Rough figures, taken from calculations and perturbed at random

Compound & Symmetry & System & Functional & Remark & Result \\
\hline
wurtzite GaN & - & As at a N site paired with Cd in place of one Ga atom & approximate HSE06 & As_N–Cd_Ga can rearrange into a lower defect & (+1/0) level measured from the valence band maximum 0.46 eV \\
β-Si3N4 & - & 1NN complex of a single Si atom replacing N with an interstitial H atom & approximate HSE06 & - & energy of the +2/0 transition above the valence band top 1.7 eV \\
3C-SiC & F-43m & vacant carbon site beside a vacancy on the carbon site & approximate HSE06 & - & +4/+3 charge-state transition energy above the VBM 0.99 eV \\
corundum (Al2O3) & - & Hf occupying one Al site and substitutional C on the O site side by side & approximate HSE06 & - & thermodynamic 0/-1 level above the valence band 4.83 eV \\